Values estimated by a neural network for possibly hypothetical materials (not first-principles results)

| Crystal | Space group | System | Method | Remark | Result |
|---|---|---|---|---|---|
| In2 Mn1 S6 Ti2 | P-1, No. 2 | - | ML-r²SCAN | - | E_f -1.12 eV/atom |
| junction between Ba0.5Ca0.5Zr0.5Sn0.5O3 and Ba0.5Pb0.5Zr0.5Hf0.5O3 on a (001) Ba0.5Pb0.5Zr0.5Hf0.5O3 substrate | - | - | an ML model of a dielectric-dependent hybrid with spin–orbit coupling | this method failed a lab check | conduction band offset Ec(Ba0.5Pb0.5Zr0.5Hf0.5O3) − Ec(Ba0.5Ca0.5Zr0.5Sn0.5O3) -0.91 eV |
| cubic NiAl(110) contact to tetragonal Bi2O2Se(101) | - | - | ML-r²SCAN+rVV10 with HSE06 band edges | this method failed a lab check | φBn -0.48 eV |
| KHF2 | I4/mcm | H vacancy | ML-HSE06 | further charges may be stable | (0/−) defect level above the top of the valence band 3.01 eV |
| Mo1 S14 Si2 Ta3 | P2/m, No. 10 | - | ML-r²SCAN+rVV10 | - | shear modulus 23.4 GPa |
| Zr3TiO8 | P-1 | (21-1) surface | ML-r²SCAN | - | ionisation energy 7.02 eV |
| C1 Si3 Y5 | P63/mcm, No. 193 | - | ML-r²SCAN+rVV10 | - | E_f -0.72 eV/atom |
| amorphous Si29Ag14Ge14As43 | - | - | ML-r²SCAN+rVV10 | a learned potential made the glass | density 5.17 g/cm3 |